Estimates from a network trained on simulations for known or invented materials (not simulated directly).

ML-HSE run on Ba₄Ti₃O₁₀ (Fmm2), Mn-on-Ti substitution (remark: further charges may be stable) finished: (+/0) charge transition level above the VBM = 0.58 eV